| crystal | functional | remark | electron barrier [eV] |
|---|---|---|---|
| rock-salt TbTe (100)/tetragonal CuAlSe$_{2}$ (103) stack | ML-r2SCAN+rVV10 with HSE06 band edges | this method failed a lab check; 4f levels left out | 0.86 |